Properties predicted by machine learning for possibly hypothetical materials.

[an ML model of a dielectric-dependent hybrid + spin-orbit coupling] β-AlGa0.75In0.25O3/β-Al1.25In0.25Ga0.5O3 heterojunction, coherently strained to (−201)-oriented β-Al0.75Ga1.25O3 (remark: this method failed a lab check): valence-band offset (β-AlIn0.25Ga0.75O3 minus β-Al1.25In0.25Ga0.5O3) = 0.08 eV
[ML-r²SCAN with HSE06 band edges] BaCa2(CO3)2F2 (Cmcm), F vacancy (remark: further charges may be stable): (+/0) charge transition level above the VBM = 5.33 eV
[ML-DFT (r2SCAN)] monoclinic Hf2NbC2 (C2/c), V_Hf^{0}, Hf-rich growth conditions: E_f = 5.53 eV
[ML-r²SCAN with HSE06 band edges] triclinic BaAg2SnSe3S (P1), Ag_Ba, defect formation energy minimized over growth conditions (remark: further charges may be stable): formation energy for EF in the middle of the band gap = 0.03 eV
[ML-DFT (r2SCAN)] amorphous SiO2/HfO2 with an oxide layer of 75% Lu and 25% Rb (remark: a learned potential made the glass; this method failed a lab check; the HfO2 is largely crystalline): Vth shift = -0.685 V
[ML-DFT (r2SCAN)] orthorhombic Al15CrN16 (Aea2): compression modulus = 205 GPa
[ML-BEEF-vdW, on RPBE's structures] FeRh2Te4 (C2/m), (22-1) surface: O adsorption energy (BEEF-vdW) = 1.30 eV
[ML-DFT (r2SCAN)] BaSb/a-HfO2 stack, interfacial oxygen 2 nm⁻² (remark: a learned potential made the glass; this method failed a lab check): Φm,eff = 3.80 eV
[ML-r²SCAN and r²SCAN+rVV10] cubic trithorium tetraphosphide (Th3P4) (I-43d): total (electronic + ionic) dielectric constant = 34.6
[ML-DFT (r2SCAN)] tetragonal Zr4SN(1 1 2) surface (I41md): γ_surf = 1.78 J m-2
[ML-DFT (r2SCAN)] trigonal MgNi2Sn2 (P-3m1): shear modulus G = 54 GPa
[ML-DFT (r2SCAN)] TlY/a-HfO2 stack (remark: a learned potential made the glass; this method failed a lab check): Φm,eff = 3.30 eV
[ML-r²SCAN with HSE06's shift] amorphous Al91Bi9 oxide (remark: a learned potential made the glass; this method failed a lab check): predicted Tauc band gap = 4.76 eV
[ML-r²SCAN+U] monoclinic Cs2PuBr5F (Cm): predicted energy band gap = 1.34 eV
[ML-DFT (r2SCAN)] orthorhombic Ca2Cu5Ga4 (Fmmm): shear modulus G = 39.2 GPa
[ML-hybrid DFT (HSE06)] monoclinic ordered Ba0.5Sr0.5Te (C2/m): predicted energy band gap = 2.32 eV
[ML-G0W0 with spin-orbit coupling] tetragonal Cd2SbI (I-42d): predicted energy band gap = 1.39 eV
[ML-r²SCAN with HSE06 band edges] CoSn2 on ZnO(000-1) (remark: this method failed a lab check): electron Schottky barrier = 0.38 eV
[ML-DFT (r2SCAN)] glassy Fe70B14Co9Hf7 (remark: a learned potential made the glass): density = 8.41 g/cm3
[ML-r²SCAN+rVV10] Si0.77Sr0.15Ba0.08O0.15N1.08 glass (remark: a learned potential made the glass): density = 3.53 g/cm3
[ML-r²SCAN+rVV10] Si69S17Sn14 glass (remark: a learned potential made the glass): density = 3.51 g/cm3
[ML-DFT (r2SCAN)] tetragonal La9Ti4B8Pb3N(0 0 1) surface (I4/mmm): γ_surf = 0.47 J m-2
[ML-r²SCAN with HSE06 band edges] monoclinic YCuSeS (P21/c), H_i (remark: further charges may be stable): (0/-) charge transition level above the VBM = 0.95 eV
[ML-DFT (r2SCAN)] ZrCuSiAs (P4/nmm): intrinsic resistivity at 300 K = 17.0 μΩ-cm